Estimates, from a fitted model

For each compound: ML-estimated volume modulus [GPa]; ML-estimated ΔH_f [eV/at.]; ML-estimated thermal conductivity λ [W/m·K]
Pnma Ba2Ge2PbSO10: 61 -2.22 1.0
CaMoSb4: 66 -0.38 2.2
Er2Se2S: 65 -2.19 2.1
TiIn3: 76 -0.18 35
TeCl: 16 -0.36 1.1
ScRu6Sn4Pd: 180 -0.32 5.2
Sm0.5Gd0.5Bi: 57 -1.09 6.0
SrCa4As8: 48 -0.93 1.4
Al2Fe4O9: 200 -2.29 10
V2.95GeCu0.05: 170 -0.36 15
Zn0.97Mn0.03SiO3: 130 -2.62 4.7
CrIn2Ag3Te6: 39 -0.29 0.57
C2/m Os5MoC6: 370 0.03 30
C2/m Yb3Fe: 29 -0.06 1.3
Mn2Fe2O7: 190 -1.78 7.2
Fe4Sb12Se: 90 -0.12 1.8
CaSb: 42 -1.03 2.1
PrPtP: 130 -1.41 8
R-3 NaBrF6: 15 -1.42 1.1
P63/mmc Ti3Si0.71Ge0.29C2: 180 -0.90 34
Rb0.5K0.5MnF3: 62 -3.03 2.3
Ir0.9Sb0.84S0.75Se0.25: 150 -0.57 7.7
Fe4Si3: 180 -0.33 4.7
Gd0.9Nd0.1Pd3B0.35: 150 -0.80 19